a-Ge–Sb–S (9 at.% Ge, 17 at.% Sb and 74 at.% S) | an ML model of a learned potential | volumetric mass density: 3.05 g/cm³